This document contains no calculations or measurements, only machine-learned estimates of what each named method would give. Some random noise has been added.

In estimated HSE06, the pair stabilization energy (energy saved by combining two neutral defects into a neutral complex) associated with a pair of adjacent defects in polar orthorhombic HfO2 comprising one F atom in place of a host O atom and N substituting for O is 3.41 eV.
For the pair binding strength (energy by which the neutral pair lies below its separate neutral constituents) for a pair of adjacent defects in rutile SnO2 comprising a single In atom replacing Sn and As occupying one O site, the estimated HSE06 value is 1.4 eV.
In the case of a single Ag interstitial and one Mn atom in an interstitial position on neighbouring sites in GaP (remark: all defects neutral), the defect-pair binding energy from estimated HSE06 is 0.51 eV.
With the estimated HSE06 functional, the defect-pair binding energy for a single Sc atom replacing La paired with Ta occupying one La site at nearest-neighbour distance in rhombohedral LaAlO3 (remark: all defects neutral) works out to about 1.2 eV.
